compound; space group; theory; ρ_calc [g/cm3]
La₇AgFe₈O₂₄; Pm-3m, cubic; ML-r2SCAN+U; 6.64
BaRa₃SrGe₄; P2₁, monoclinic; ML-r2SCAN meta-GGA; 6.03